These calculated values have been blurred a little, so none is exact.

Our approximate r2SCAN (Ansatz, on VASP's structure, force limit: 0.01) estimate of the impurity segregation energy from the bulk for the P-on-Si substitution with 2 Ti and 4 Si neighbours in the film of the a-Ti₀.₅₀Si₀.₅₀-on-Si contact (site 2, sample 8) is about -0.3 eV.
Approximate r2SCAN+rVV10 with HSE06 band edges conduction-band offset (HfZrO₄ minus K₂PtS₂) for P21 HfZrO4(001) [ferroelectric hafnia (100)] on Immm K2PtS2(001): about -1.7 eV.
For the 3D migration barrier for Agᵢ diffusion in garnet Y₃Al₅O₁₂ (q = +1), the approximate r²SCAN value is about 0.28 eV.
The approximate HSE prediction for the (0 0 1) in-plane migration barrier of Zrᵢ diffusion in wurtzite BeO (q = +2) (remark: If the spin changes on the way, to 2 unpaired electrons, the barrier in r2SCAN could be as low as 1.98 eV) is 1.8 eV.
For Hᵢ diffusion in bulk 2H-WSe₂ (q = +1), the (0 0 1) in-plane migration barrier expected from approximate HSE is 1.03 eV.
The approximate dielectric-dependent hybrid + spin-orbit coupling number for the conduction-band offset (NaSbO₃ minus Sr₀.₅Ca₀.₅TiO₃) of a Ca₀.₅Sr₀.₅TiO₃/NaSbO₃ heterostructure grown on NaSbO₃(001) (remark: this method failed a lab check: barrier for electrons) is about -1.07 eV.
For the pair binding energy (positive if bound) for neutral pair from neutral constituents of a Sb substitutional on Si paired with interstitial O in zincblende SiGe (atomically ordered alloy), approximate HSE yields about 0.45 eV.
System: Tiᵢ diffusion in wurtzite BeO (q = +4) (remark: In r2SCAN another form that isn't compact lies up to 0.1 eV below the one that the barrier counts from); functional: approximate r²SCAN; migration barrier ΔEm in all three dimensions (upper limit): about 1.92 eV.
The short answer is that the approximate r2SCAN (VASP, relaxed) change in n-type Schottky barrier height for the boron dopant replacing silicon at site 1 of atomic plane 3 (coordinated by 4 Si) at the interface between silicon and amorphous Ti₀.₅₀Si₀.₅₀, sample 26 is 0.3 eV.
